compound	symmetry	theory	largest ω$_{LO}$ among the polar modes [1/cm]
CaMgZnF$_{6}$	P-31c	ML-r2SCAN and HSE06	554
Fe$_{10}$Co$_{2}$O$_{2}$F$_{27}$	P1	ML-r2SCAN+U+rVV10 and HSE06	710
BeHg2S3	Imm2	ML-r2SCAN+rVV10 and r2SCAN	547
Mn$_{3}$WTe$_{4}$	P-43m	ML-r2SCAN and r2SCAN+rVV10	229